At the ML-HSEsol level, Ba3HgCd8Te12 (P1, No. 1) shows a predicted band gap Eg of 1.60 eV.

At the ML-DFT-HSE06 level, LaCo3(CO3)4 (R3, No. 146) shows a predicted band gap Eg of 4.64 eV.

According to ML-DFT-HSE06, LaAu5As (P4/mmm, No. 123) has a predicted band gap Eg of 0.00 eV.

At the ML-DFT-HSE06 level, LiSc3Nb3SiSe10 (P1, No. 1) shows a predicted band gap Eg of 0.57 eV.

According to ML-DFT-HSE06, CdAlAsS (R3m, No. 160) has a predicted band gap Eg of 2.11 eV.

According to ML-DFT-HSE06, Sc4Cr5MoO24 (P1, No. 1) has a predicted band gap Eg of 3.51 eV.

According to ML-DFT-HSE06, CuZnSc2GaO6 (Pm, No. 6) has a predicted band gap Eg of 2.89 eV.

According to ML-DFT-HSE06, Mg3CuSe4 (P-43m, No. 215) has a predicted band gap Eg of 0.00 eV.

According to ML-DFT-HSE06, SrAuO2 (Pmma, No. 51) has a predicted band gap Eg of 0.00 eV.

According to ML-HSE06 with spin-orbit coupling, KPrO2 (R-3m, No. 166) (remark: 4f levels left out) has a predicted band gap Eg of 5.12 eV.

At the ML-DFT-HSE06 level, Li2S5O16 (C2/c, No. 15) shows a predicted band gap Eg of 7.43 eV.

According to ML-DFT-HSE06, Ca4Sn11ReO16 (P1, No. 1) has a predicted band gap Eg of 1.59 eV.